sodium dimolybdate (Na2Mo2O7) [P-1], H in an interstitial position by ML-r2SCAN with HSE06 band edges (remark: further charges may be stable) => donor level (+1/0) above Ev 3.35 eV
sodium lutetium sulfide (NaLuS2) [R-3m], Na self-interstitial by ML-hybrid DFT (HSE06) (remark: further charges may be stable) => donor level (+1/0) above Ev 3.22 eV
SrNdInO4 [I4mm], Cl-for-O substitution by ML-r2SCAN with HSE06 band edges (remark: further charges may be stable; 4f levels left out) => donor level (+1/0) above Ev 4.05 eV
Ca26CrF54 [Immm], missing Ca atom by ML-hybrid DFT (HSE06) (remark: further charges may be stable) => donor level (+1/0) above Ev 0.40 eV
germanium dioxide (GeO2) [P3121], Mn-for-Ge substitution by ML-DFT (r2SCAN) (remark: further charges may be stable) => donor level (+1/0) above Ev 1.86 eV
ordered Ga1.5Al0.5O3 [R-3], Fe-for-Al substitution by ML-hybrid DFT (HSE06) (remark: further charges may be stable) => donor level (+1/0) above Ev 0.99 eV
strontium carbonate (SrCO3) [R-3c], H in an interstitial position by ML-hybrid DFT (HSE06) (remark: further charges may be stable) => donor level (+1/0) above Ev 3.68 eV
PbCl2-type calcium fluoride, Y-for-Ca substitution by ML-r2SCAN with HSE06 band edges (remark: further charges may be stable) => donor level (+1/0) above Ev 8.58 eV